A fitted model's guesses for real and hypothetical materials (not simulated directly).

## non-crystalline Hf$_{0.75}$Y$_{0.25}$O$_{1.875}$
ML-r²SCAN with HSE06's shift results
remark: a learned potential made the glass; this method failed a lab check
predicted Tauc gap: 5.50 eV